Machine-learning estimates, not calculations

Compound & Space group & Case & Method & Remark & Result \\
\hline
bulk 2H-WSe2 & - & one C atom in an interstitial position and the O-on-Se substitution on neighbouring sites & estimated HSE06 & - & binding energy (positive if they attract) (O_Se(0) + C_i(+2) → O_Se–C_i(+2)) 0.63 eV \\
zinc-blende GaAs & F-43m & Cu on Ga's site next to Zr on Ga's site & ML-HSE06 & shallow levels aren't counted & distance of the 0/-1 level below the conduction band 1.12 eV \\
bixbyite In2O3 & - & Nb on In's site next to Ti on In's site & ML-estimated HSE06 & - & binding energy (Fermi level at mid-gap) -0.5 eV \\
alpha-Al2O3 & R-3c & Sn_Al substitution beside Hf in place of one Al atom & ML-estimated HSE06 & shallow levels aren't counted & (-1/-2) level measured from the valence band maximum 7.46 eV \\
alpha-quartz SiO2 & - & first-neighbour pair formed by the Fe interstitial and one Sn atom in place of a host Si atom & ML-estimated HSE06 & shallow levels aren't counted & transition level above valence band (0/-1) 6.52 eV \\
rutile SnO2 & - & nearest-neighbor pair of a C_i interstitial and substitutional O on the Sn sublattice & surrogate HSE06 & shallow levels aren't counted & transition level above valence band (0/-1) 2.78 eV \\
SiC & - & interstitial Cr with charge 0, 3C & ML-estimated r2SCAN & - & long-range migration barrier 3.2 eV \\
GaP & F-43m & diffusing Au interstitials with charge -1, zinc-blende & surrogate r2SCAN & - & migration barrier 0.69 eV \\
periclase (MgO) & - & nitrogen replacing an oxygen atom beside chlorine replacing an oxygen atom & surrogate HSE06 & - & binding energy (positive if they attract) (between neutral defects) 4.57 eV \\
cubic Y2O3 & Ia-3 & Nb on Y's site next to Nb on Y's site & ML-estimated HSE06 & - & binding energy (Fermi level at the conduction band's bottom) 0.54 eV \\
monoclinic Ga2O3 & - & nearest-neighbor pair of a Li interstitial and substitutional Re on the Ga sublattice & ML-predicted HSE06 & shallow levels aren't counted & +2/+1 level below the conduction band minimum 1.05 eV \\
BN & F-43m & first-neighbour pair formed by Si occupying one B site and the Ag_B substitutional defect & surrogate HSE06 & - & energy released by the reaction Ag_B(0) + Si_B(+1) → Ag_B–Si_B(+1) 0.37 eV \\